{"compound": "CsK2Au3Sb2", "space_group": "R-3m", "system": "interstitial Ag", "method": "an ML model of the study of a defect (r2SCAN+rVV10, against HSE06's band edges, with one trapped carrier's self-interaction removed)", "remark": "further charges may be stable", "defect formation energy E_f (EF at midgap, most favorable chemical potentials) [eV]": 1.17}
{"compound": "CsLaZnS3", "space_group": "Cmcm", "system": "Al on Zn's site, in the growth that favours it most", "method": "ML-r2SCAN with HSE06 band edges", "remark": "further charges may be stable", "formation energy for EF in the middle of the band gap [eV]": -0.23}
{"compound": "ordered CdGe₀.₅Si₀.₅As₂", "space_group": "I4̄, no. 82", "system": "lithium on the cadmium site, optimal growth conditions for forming the defect", "method": "ML-r2SCAN+rVV10 with HSE06 band edges", "remark": "further charges may be stable", "formation energy for EF in the middle of the band gap [eV]": 0.26}
{"compound": "GaS", "space_group": "P6₃/mmc, no. 194", "system": "oxygen on the sulfur site, optimal growth conditions for forming the defect", "method": "ML-r2SCAN+rVV10 with HSE06 band edges", "remark": "further charges may be stable", "formation energy for EF in the middle of the band gap [eV]": 0.73}
{"compound": "GaTeCl", "space_group": "Pnnm, no. 58", "system": "fluorine on the tellurium site", "method": "an ML model of the study of a defect (r2SCAN+rVV10, against HSE06's band edges)", "remark": "further charges may be stable", "defect formation energy E_f (EF at midgap, most favorable chemical potentials) [eV]": 1.72}
{"compound": "Gd₄MgZr₃O₁₃", "space_group": "P2₁, no. 4", "system": "oxygen self-interstitial, optimal growth conditions for forming the defect", "method": "ML-r2SCAN with HSE06 band edges", "remark": "further charges may be stable", "formation energy for EF in the middle of the band gap [eV]": 0.48}
{"compound": "ordered AlAs₀.₅P₀.₅", "space_group": "P4̄m2, no. 115", "system": "silicon on the aluminum site, optimal growth conditions for forming the defect", "method": "ML-r2SCAN with HSE06 band edges", "remark": "further charges may be stable", "formation energy for EF in the middle of the band gap [eV]": 0.02}
{"compound": "YBeAlO₄", "space_group": "Pnma, no. 62", "system": "interstitial nitrogen atom", "method": "an ML model of the study of a defect (r2SCAN, against HSE06's band edges)", "remark": "further charges may be stable", "defect formation energy E_f (EF at midgap, most favorable chemical potentials) [eV]": 5.58}
{"compound": "InAsTe₃", "space_group": "R3m, no. 160", "system": "manganese on the tellurium site", "method": "an ML model of the study of a defect (r2SCAN+rVV10, against HSE06's band edges)", "remark": "further charges may be stable", "defect formation energy E_f (EF at midgap, most favorable chemical potentials) [eV]": 1.16}
{"compound": "BeGeAsP", "space_group": "Cc, no. 9", "system": "gallium on the germanium site", "method": "an ML model of the study of a defect (r2SCAN, against HSE06's band edges)", "remark": "further charges may be stable", "defect formation energy E_f (EF at midgap, most favorable chemical potentials) [eV]": 0.00}
{"compound": "Al₂SiTe", "space_group": "I4̄2d, no. 122", "system": "antimony on the tellurium site", "method": "an ML model of the study of a defect (r2SCAN, against HSE06's band edges)", "remark": "further charges may be stable", "defect formation energy E_f (EF at midgap, most favorable chemical potentials) [eV]": 0.44}
{"compound": "Sr₂CuGaO₃S", "space_group": "P4/nmm, no. 129", "system": "carbon on the gallium site, optimal growth conditions for forming the defect", "method": "ML-r2SCAN with HSE06 band edges", "remark": "further charges may be stable", "formation energy for EF in the middle of the band gap [eV]": 3.25}